Values estimated by a neural network for materials that may not exist.

Calculations on the (115) facet of Cs1 O6 Se12 Zr16 [P-4m2, no. 115] with ML-vdW-DF-cx yield a WF of 3.4 eV.

Calculations on Al1 B8 [R-3m, no. 166] with ML-DFT-r2SCAN yield a predicted band gap E_g of 0.0 eV.

Calculations on Y2CrW2O12 [I4mm] with ML-DFT-r2SCAN yield an ε_s of 7.

With ML-r²SCAN with hybrid band edges, we obtain for a-Sc0.7Ge0.3O1.65 on a GaN substrate (remark: a learned potential made the glass; this method failed a lab check) an electron injection barrier of 1.7 eV.

Calculations on N1 S1 Ta1 [C2/m, no. 12] with ML-r²SCAN, quasi-harmonic to first order yield a r2SCAN-calculated average linear thermal expansivity at T = 300 K of 5 ×10⁻⁶ K⁻¹.

With ML-DFT-r2SCAN, we obtain for Cd2TeSe [I-42d] a high-frequency dielectric constant ε_∞ (r2SCAN) of 7.1.

With ML-DFT-HSE06, we obtain for In6 S3 Se2 Te3 [P21, no. 4] a predicted band gap E_g of 1.7 eV.

With ML-DFT-r2SCAN, we obtain for the (101) surface of K2NaSc2AsSeS6 [P21/c] a VBM depth below vacuum of 4.7 eV.

Calculations on CsInMoTe4 [Pbcm] (temperature: 300) with ML-DFT-r2SCAN yield an isotropic average of the lattice thermal conductivity tensor at 300 K without isotopic disorder (phonon Boltzmann equation, r2SCAN meta-GGA) of 0.6 W/(m·K).

With ML-r²SCAN+rVV10, we obtain for Au1 In1 S2 [P21, no. 4] (remark: without LO-TO splitting) a top zone-centre optical mode of 361 cm⁻¹.

With ML-r²SCAN+rVV10, we obtain for Al1 La1 Te3 [C2/m, no. 12] a formation energy of -1.2 eV/atom.

Calculations on Pr2O2(O2) [C2/m] with ML-DFT-r2SCAN yield a high-frequency relative permittivity of 4.1.

With ML-r²SCAN with hybrid band edges, we obtain for amorphous Y0.8Sr0.2O1.4 on 4H-SiC (remark: a learned potential made the glass; this method failed a lab check) an electron injection barrier of -0.2 eV.

Calculations on a-Nb0.93Ta0.07O0.703N1.198 with ML-r²SCAN+rVV10 (remark: a learned potential made the glass) yield a formation energy E_f of -1.8 eV/atom.

Calculations on the (001) facet of CaBe2Ge2-type PrIr2Si2 with ML-DFT-r2SCAN yield a surface formation energy of 1.7 J m-2.

Calculations on GaP(110)/HgCdO2(100) with ML-r²SCAN+rVV10 with HSE06 band edges yield a VBO (film − the substrate) of 1.1 eV.

With ML-DFT-r2SCAN, we obtain for Fe1 Mg2 O5 [C2/c, no. 15] a formation energy of -1.9 eV/atom.

Calculations on the SiGe (Ge content 84.375%)–SiGe (Ge content 68.75%) heterointerface (substrate: Ge(110)) with ML-HSE06+SOC (remark: this method failed a lab check) yield a CBO (second layer − the first layer) of 0.0 eV.

Calculations on the (11-20) surface of TiGaSi2C3N [P3m1] with ML-DFT-r2SCAN yield a VBM depth below vacuum of 5.0 eV.

With ML-DFT-HSE06, we obtain for Cr1 F24 K5 N1 O2 Ta3 [P-1, no. 2] a predicted band gap E_g of 4.3 eV.

Calculations on the (041) surface of HfReGa4 [Pbam] with ML-DFT-r2SCAN yield a WF of 4.4 eV.

With ML-DFT-r2SCAN, we obtain for amorphous B69Co20Ta11 (remark: a learned potential made the glass) a dens. of 8.2 g/cm^3.

With ML-r²SCAN+rVV10 with HSE06 band edges, we obtain for Cu(001) bonded to LaOCl(001) (matlockite type) an n-type SBH of 1.6 eV.

Calculations on a-SiO2/(Cs,Mo)O_x/a-HfO2 (Cs:Mo = 50:50 in the interlayer) with ML-DFT-r2SCAN (remark: a learned potential made the glass; this method failed a lab check; the HfO2 is largely crystalline) yield a threshold voltage shift ΔV_th of -1.29 V.